Machine-learning estimates, not calculations

Cmcm BaPdS2(010) on Pnma GeS(100) by ML-predicted r²SCAN+rVV10 => work of separation 0.46 J/m²